A fitted model's guesses for possibly hypothetical materials (not calculations):

Task: estimate the ML-r2SCAN result for sodium magnesium zinc arsenide (Na2MgZnAs2) (#187).
Answer: estimated bandgap energy 0.83 eV

Q: What does ML-r2SCAN+rVV10 give for the (102) facet of aluminum tin oxide (Al2Sn4O11) (#2)?
A: The E_vac − E_VBM is 7.31 eV.

Task: estimate the ML-r2SCAN result for a neutral manganese monovacancy in intermetallic TiTaCrMn (#67) (Mn-rich conditions).
Answer: formation enthalpy 2.01 eV

Task: estimate the ML-r2SCAN on a learned potential's paths result for scandium vacancy (V(Sc)) diffusion in scandium gallium arsenide (ScGaAs2) (#33) (ion charge: 3, path: the easiest).
Answer: migration energy 0.90 eV

Task: estimate the ML-HSE06 result for fluorine incorporated on the oxygen sublattice in C19H20O (#36) (remark: further charges may be stable).
Answer: acceptor level (0/1-) above Ev 4.38 eV

Q: What does ML-r2SCAN give for amorphous Al-Si-Zr-O (cation ratio Al:Si:Zr = 54:26:20) (remark: a learned potential made the glass)?
A: The static k value is 9.3.

Task: estimate the ML-r2SCAN result for thallium silver sulfide (TlAg47S24) (#6).
Answer: effective mass (holes) 1.65 m0

Q: What does ML-r2SCAN give for amorphous Si-Sc-Mg-O (cation ratio Si:Sc:Mg = 46:44:10) (remark: a learned potential made the glass)?
A: The formation energy is -3.24 eV/atom.

Q: What does ML-r2SCAN with HSE06 band edges give for the gallium nitride (000-1)–TaMoN interface (remark: this method failed a lab check)?
A: The Schottky barrier Φn is 0.97 eV.

Task: estimate the ML-r2SCAN result for intermetallic TiTaSn (#139).
Answer: plasma energy 3.21 eV

Task: estimate the ML-r2SCAN result for amorphous tantalum-nitrogen-hydrogen (39 at.% Ta, 41 at.% N and 20 at.% H, mass density 3.210 g cm⁻³) (remark: a learned potential made the glass).
Answer: static k value 14.1

Q: What does ML-r2SCAN+rVV10 with HSE06 band edges give for an iron(110) coating on BaO-ended cubic perovskite-structured barium zirconate (001)?
A: The Schottky barrier Φn is 1.06 eV.